At the ML-r2SCAN level, Ti4CuMo4Au4 (P6/mmm) shows a d ln M/d ln V of 5.4.
At the ML-r2SCAN level, Nb2CrMn (Fm-3m) shows a d ln M/d ln V of 5.9.
According to ML-r2SCAN+rVV10, monoclinic C10H14MnN8O2 (Cc) has a d ln M/d ln V of 0.0.
According to ML-r2SCAN+U, Ca3Ga2Ni2Pd3F28 (P-31m) has a d ln M/d ln V of 0.0.